# Learned estimates of DFT results for known or invented materials (not simulated directly)

| compound | symmetry | case | method | specific surface energy [J/m2] |
|---|---|---|---|---|
| Hf2 Pd9 Sc1 | P4/mmm | (110) surface plane | ML-r2SCAN | 2.03 |
| In1 Pb2 Sb1 Te4 | R-3m | (0001) surface plane | ML-r2SCAN+rVV10 | 0.32 |